Rough figures, taken from calculations and perturbed at random

wurtzite GaN, extra, interstitial N atom by approximate HSE06 => thermodynamic +3/+2 level above the valence band 0.13 eV
alpha-quartz SiO2 (space group P3221), Al on Si's site next to a vacancy of O by approximate HSE06 => transition level for +1/-1 relative to the VBM 3.32 eV
rutile TiO2, H interstitial beside Mg on the Ti site by approximate HSE06 (remark: sensitive to the host's soft mode; the host may rearrange around Mg_Ti–H_i(+1)) => transition level above valence band (+1/-1) 0.65 eV
baddeleyite-type HfO2, Si_Hf-F_i complex by approximate HSE06 (remark: the host may rearrange around Si_Hf–F_i(0); Si_Hf–F_i can rearrange into a lower defect) => location of ε(0/-1) above the valence band edge 1.38 eV
diamond, single C vacancy in the first coordination shell of the As-on-C substitution by approximate HSE06 => transition level above valence band (+1/0) 0.19 eV
θ-Al2O3 (space group C2/m), Mg on Al's site next to Si on Al's site by approximate HSE06 => location of ε(0/-2) above the valence band edge 6.61 eV
rutile SnO2, In_Sn substitution by approximate HSE06 => +1/0 charge-state transition energy above the VBM 0.28 eV
4H-SiC, Cl at a C site next to Mg substituting for Si by approximate HSE06 => 0/-1 thermodynamic level (from VBM) 3.4 eV
baddeleyite (ZrO2), complex of the H_i defect and Al at a site normally held by Zr at nearest-neighbour separation by approximate HSE06 (remark: the host may rearrange around Al_Zr–H_i(+2)) => ε(+2/+1) − E_V 0.31 eV
Hf0.5Zr0.5O2 in hafnia's polar orthorhombic form, with Hf and Zr in alternate (001) planes, nearest-neighbor pair of substitutional La on the Hf sublattice and La replacing a Hf atom by approximate HSE06 (remark: the host may rearrange around La_Hf–La_Hf(0); La_Hf–La_Hf(-2) can rearrange into a lower defect; La_Hf–La_Hf can rearrange into a lower defect) => transition level above valence band (0/-2) 0.85 eV
β-Si3N4, one Si atom in place of a host N atom paired with one P atom in place of a host Si atom at nearest-neighbour distance by approximate HSE06 (remark: P_Si–Si_N(-1) can rearrange into a lower defect; P_Si–Si_N(-2) can rearrange into a lower defect; P_Si–Si_N can rearrange into a lower defect) => -1/-2 charge-state transition energy above the VBM 4.62 eV
wurtzite AlN (space group P63mc), vacancy on the Al sublattice with substitutional Zn on the Al site as its nearest neighbour by approximate HSE06 (remark: Zn_Al–v_Al can rearrange into a lower defect) => transition level above valence band (-1/-2) 2.31 eV
monoclinic Ga2O3, F_O substitutional defect in the first coordination shell of a vacant Ga site by approximate HSE06 => position of the -1/-2 level above the VBM 1.95 eV
zinc-blende InP (space group F-43m), Mg-on-In substitution with Mg substituting for In as its nearest neighbour by approximate HSE06 (remark: the host may rearrange around Mg_In–Mg_In(0)) => (0/-2) level measured from the valence band maximum 0.38 eV
cubic Y2O3, V_O-V_Y complex by approximate HSE06 (remark: the host may rearrange around v_O–v_Y(+2)) => transition level for +2/-1 relative to the VBM 1.24 eV
BN (space group F-43m), vacant B site as a nearest neighbour of a single Mg atom replacing B by approximate HSE06 (remark: Mg_B–v_B(+1) can rearrange into a lower defect; the host may rearrange around Mg_B–v_B(+1); Mg_B–v_B(0) can rearrange into a lower defect; Mg_B–v_B can rearrange into a lower defect) => +1/0 level relative to the VBM -0.19 eV
zinc-blende GaAs, S_As-Se_As complex by approximate HSE06 (remark: the host may rearrange around S_As–Se_As(0)) => thermodynamic +2/0 level above the valence band 0.63 eV
bulk 2H-MoS2, H_i defect in the first coordination shell of Nb at a site normally held by Mo by approximate HSE06 (remark: at or just beyond a band edge in HSE06) => energy of the 0/-1 transition above the valence band top 1.26 eV